GaP(110) deposited on Ba2ZnN2(001) | ML-r2SCAN+rVV10 with HSE06 band edges | valence offset (film less substrate) -1.30 eV